## ZrPO₄ (P6̄2m, No. 189)
ML-DFT (r2SCAN) results
largest squared electromechanical coupling coefficient for thickness vibration: 0.34 %

## ordered Ta₀.₅Nb₀.₅Au₂ (F4̄3m, No. 216)
ML-DFT (r2SCAN) results
Q_LSP (−ε′/ε″) at 633 nm: 0.10

## MgZrPd2Bi2 (I-42d)
ML-r²SCAN shifted to the HSE06 gap results
photon energy at which the direct absorption coefficient reaches 1 μm⁻¹: 0.41 eV

## Co-Rh-Zn compound CoRh₂Zn₉ (P4/mmm, No. 123)
ML-DFT (r2SCAN) results
E_coh (SOC): 2.60 eV atom⁻¹

## niobium oxide (Nb₂O₅) (C2/c, No. 15), Cr_{Nb}, Δμ at the growth limit of lowest defect ΔH_f
ML-r²SCAN with HSE06 band edges results
remark: further charges may be stable
ΔE_f(q = +1) with the Fermi energy at the VBM: -0.92 eV

## ordered La₃Mg₁.₅Zn₀.₅ (P2₁/m, No. 11)
ML-DFT (r2SCAN) results
ρλ product along the least favorable axis: 42.3 ×10⁻¹⁶ Ω m²

## Ca-Ir-Sr-Sn compound Ca₂Ir₄SrSn₃ (P4̄m2, No. 115)
ML-DFT (r2SCAN) results
interband ε_2 at 2 eV: 16.8

## Pt-Ir-Au compound PtIr₅Au₂ (Pbam, No. 55)
ML-DFT (r2SCAN) results
D_calc: 19.5 g/cm³

## Sc-Ag-In compound ScAg₆In₆ (P2/m, No. 10)
ML-DFT (r2SCAN) results
interband ε_2 at 1.5 eV: 37.4

## Ba₂OPo (Pmn2₁, No. 31)
ML-r²SCAN+rVV10 shifted to the HSE06 gap results
birefringence Δn at long wavelengths: 0.068

## lithium iron rhodium silicide (LiFeRhSi₃) (P3̄m1, No. 164)
ML-DFT (r2SCAN) results
volume-normalised absorption cross-section of a small spherical particle in water over 400–700 nm: 14.2 μm²/μm³

## Nb₂Zn₂SnBi₄Pd₁₉ (P2/c, No. 13)
ML-DFT (r2SCAN) results
Q_LSP (−ε′/ε″) at 633 nm: 0.18